Surrogate-model predictions

1. c-silicon, substitutional zinc paired with substitutional gold: ML-estimated HSE06 binding energy (positive if they attract) (Au_Si(0) + Zn_Si(-2) → Au_Si–Zn_Si(-2)) 1.12 eV
2. monoclinic zirconia, zirconium-site strontium paired with zirconium-site arsenic: ML-HSE06 binding energy (positive if they attract) (Fermi level at the host's own trapped hole's level) 0.82 eV
3. wurtzite aluminum nitride, aluminum-site manganese paired with aluminum-site hafnium: surrogate HSE06 binding energy (positive if they attract) (Hf_Al(+1) + Mn_Al(+2) → Hf_Al–Mn_Al(+3)) -1.06 eV
4. hexagonal La2O3 (P-3m1), Lu on La's site next to interstitial Li: estimated HSE06 binding energy (positive if they attract) (Fermi level at mid-gap) 0.22 eV
5. ferroelectric orthorhombic hafnium oxide, hafnium-site yttrium paired with hafnium-site calcium: ML-predicted HSE06 binding energy (positive if they attract) (between neutral defects) 0.61 eV
6. rutile germanium dioxide, germanium-site molybdenum paired with germanium-site aluminum: surrogate HSE06 binding energy (positive if they attract) (Al_Ge(-1) + Mo_Ge(+1) → Al_Ge–Mo_Ge(0)) 0.52 eV
7. hexagonal gallium nitride, gallium-site vacancy paired with gallium-site lithium: ML-predicted HSE06 binding energy (positive if they attract) (Fermi level at the conduction band's bottom) -2.25 eV
8. α-quartz SiO2 (P3221), Ba on Si's site next to Mg on Si's site: surrogate HSE06 binding energy (positive if they attract) (between neutral defects) 4.37 eV
9. zinc-blende aluminum arsenide (#216), nitrogen interstitial paired with the nitrogen interstitial: estimated HSE06 binding energy (positive if they attract) (N_i(-1) + N_i(-1) → N_i–N_i(-2)) 0.27 eV
10. HZO (HfZrO4) (#7), zirconium-site vacancy paired with zirconium-site strontium, modeled as an ordered alloy: estimated HSE06 binding energy (positive if they attract) (between neutral defects) 1.73 eV
11. alpha-Al2O3 (R-3c), Si on Al's site next to interstitial Cr: surrogate HSE06 binding energy (positive if they attract) (Si_Al(-1) + Cr_i(0) → Si_Al–Cr_i(-1)) 1.94 eV
12. beta-gallium oxide, oxygen-site phosphorus paired with gallium-site germanium: estimated HSE06 binding energy (positive if they attract) (Fermi level at the conduction band's bottom) 0.81 eV
13. 3C-silicon carbide (#216), silicon-site tin paired with carbon-site chlorine: ML-HSE06 binding energy (positive if they attract) (Cl_C(+1) + Sn_Si(0) → Cl_C–Sn_Si(+1)) 0.3 eV
14. zircon-type ZrSiO4, zirconium-site zinc paired with silicon-site cadmium: ML-HSE06 binding energy (positive if they attract) (between neutral defects) 1.24 eV
15. CuAu-I ordered InGaAs2 (P-4m2), La on In's site next to interstitial K, an ordered alloy: ML-HSE06 binding energy (positive if they attract) (Fermi level at mid-gap) 0.1 eV
16. zircon-type hafnium silicate, hafnium-site magnesium paired with silicon-site boron: estimated HSE06 binding energy (positive if they attract) (Fermi level at the conduction band's bottom) -0.74 eV
17. ZB indium phosphide, chromium interstitial paired with indium-site arsenic: estimated HSE06 binding energy (positive if they attract) (As_In(+1) + Cr_i(+1) → As_In–Cr_i(+2)) 0.46 eV
18. zinc-blende gallium phosphide (#216), gallium-site silicon paired with gallium-site niobium: ML-predicted HSE06 binding energy (positive if they attract) (Fermi level at the valence band's top) -0.66 eV
19. c-boron nitride, vanadium interstitial paired with boron-site silicon: ML-HSE06 binding energy (positive if they attract) (between neutral defects) 2.81 eV
20. zinc-blende GaAs (F-43m), Ga on As's site next to Sc on Ga's site: surrogate HSE06 binding energy (positive if they attract) (Ga_As(-1) + Sc_Ga(0) → Ga_As–Sc_Ga(-1)) 0.18 eV
21. cubic yttrium oxide, hydrogen interstitial paired with the copper interstitial: ML-estimated HSE06 binding energy (positive if they attract) (Cu_i(+1) + H_i(-1) → Cu_i–H_i(0)) 0.62 eV
22. MgO (Fm-3m), C on Mg's site next to Ga on O's site: estimated HSE06 binding energy (positive if they attract) (C_Mg(-2) + Ga_O(-1) → C_Mg–Ga_O(-3)) 2.74 eV
23. CaF2 (Fm-3m), vacancy of Ca next to interstitial Co: surrogate HSE06 binding energy (positive if they attract) (v_Ca(-2) + Co_i(+1) → v_Ca–Co_i(-1)) 1.84 eV
24. diamond-cubic germanium, substitutional tellurium paired with substitutional aluminum: estimated HSE06 binding energy (positive if they attract) (Al_Ge(-1) + Te_Ge(+2) → Al_Ge–Te_Ge(+1)) 0.84 eV